Machine-learning estimates, not calculations

Crystal	Space group	Case	Theory	Remark	Result
m-ZrO2	-	nearest-neighbor pair of a Sr_Zr substitution and Se in place of one O atom	estimated HSE06	shallow levels aren't counted	distance of the +2/0 level below the conduction band 3.7 eV
monoclinic HfO2	P21/c	nearest-neighbour configuration of a single Nb atom replacing Hf and a single Zr atom replacing Hf	ML-estimated HSE06	shallow levels aren't counted	E_C − ε(0/-1) 1.19 eV